These calculated values have been blurred a little, so none is exact

Hf0.5Zr0.5O2 in hafnia's polar orthorhombic form, with Hf and Zr in alternate (001) planes, complex of a single La atom replacing Hf and substitutional Ta on the Hf site at nearest-neighbour separation by approximate HSE06 (remark: the host may rearrange around La_Hf–Ta_Hf(+2)) -> ε(+2/+1) above the valence band maximum 0.37 eV
wurtzite GaN, Ge_Ga substitution paired with Mg replacing a Ga atom by approximate HSE06 -> binding energy for E_F pinned at the conduction band's bottom 0.34 eV
zinc-blende GaSb, Ga vacancy paired with Be on the Ga sublattice at nearest-neighbour distance by approximate HSE06 (remark: Be_Ga–v_Ga(-1) may not be converged) -> binding energy (positive if they attract) (between neutral defects) 0.15 eV
monoclinic HfO2, complex of substitutional F on the O sublattice and a Zr_Hf substitution by approximate HSE06 -> E(+1/0) − E_VBM 5.01 eV
rutile GeO2, F_O-Ga_Ge complex by approximate HSE06 -> binding energy (positive if they attract) (Fermi level at mid-gap) 0.87 eV
silicon, complex of gallium in place of one silicon atom and a vacant silicon site by approximate HSE06 -> energy released by the reaction Ga_Si(-1) + v_Si(0) → Ga_Si–v_Si(-1) 0.99 eV
wurtzite AlN, Ge on Al's site next to Y on Al's site by approximate HSE06 (remark: the host may rearrange around Ge_Al–Y_Al(-1)) -> ε(+1/-1) − E_V 4.53 eV
baddeleyite (ZrO2), complex of La on the Zr sublattice and substitutional N on the O site at nearest-neighbour separation by approximate HSE06 -> binding energy (positive if they attract) (between neutral defects) 1.19 eV
θ-Al2O3, -3 state of Y_Al–V_Al pair by approximate r2SCAN -> kinetic barrier to long-range diffusion (along [0 1 0]) 2.84 eV
rhombohedral LaAlO3, interstitial S atoms in the -2 charge state by approximate r2SCAN -> migration barrier (in all three dimensions) 2.46 eV
zinc-blende ZnSe, 1NN complex of the Se monovacancy with a single Li atom replacing Zn by approximate HSE06 -> +1/-1 charge-state transition energy above the VBM 1.91 eV